Surrogate-model predictions:

Ag3TeS3Cl (R3m), at 300 K; ML-DFT (r2SCAN); κ_L (isotopically pure) 0.3 W/m-K
TmBi2O4I (P4/mmm); ML-DFT (r2SCAN); isotropic average of the lattice thermal conductivity tensor at 300 K without isotopic disorder (phonon Boltzmann equation, r2SCAN meta-GGA) 5 W/m-K